Estimates for ideal, clean interfaces

Crystal  Functional  Remark  Work of separation [J/m²]
P6/mmm NdGa2(10-11) on I-42d ZnCN2(100)  ML-predicted r²SCAN+rVV10  this method failed a lab check: work of separation  1.12
I4/mcm Cr5B3(112) on I4/mcm CsN3(100)  ML-predicted r²SCAN+rVV10  this method failed a lab check: work of separation  1.31
I4/mcm Fe2B(101) on Fd-3m Ge(110)  ML-predicted r²SCAN+rVV10  this method failed a lab check: work of separation  2.53
BaMoO3(110) [Pm-3m] on ZrRh3(111) [Pm-3m]  ML-predicted r²SCAN+rVV10  -  1.96
Ba(110) on LiYF4(101) (scheelite structure)  ML-predicted r²SCAN+rVV10  this method failed a lab check: a work of adhesion's change between two substrates  0.52
Ca(111) [Fm-3m] on HoN(100) [Fm-3m]  ML-predicted r²SCAN+rVV10  this method failed a lab check: work of separation  1.37
Pm-3m NbRh3(110) on P63/mmc Cr2AlC(0001)  ML-predicted r²SCAN+rVV10  -  5.1
DyCl3(010) [Cmcm] on LaTaO4(100) [P21/c]  ML-predicted r²SCAN+rVV10  -  0.45
V(100) [Im-3m] on TbZn(110) [Pm-3m]  ML-predicted r²SCAN+rVV10  -  3.22
Pt(111) [Fm-3m] on BeSiN2(010) [Pna21]  ML-predicted r²SCAN+rVV10  this method failed a lab check: work of separation  2.6
P-6m2 LiPd(10-10) on P4/nmm PbClF(001)  ML-predicted r²SCAN+rVV10  this method failed a lab check: work of separation  0.88
Gd3GaO6(110) [Cmc21] on YBO3(100) [Cmcm]  ML-predicted r²SCAN+rVV10  -  1.65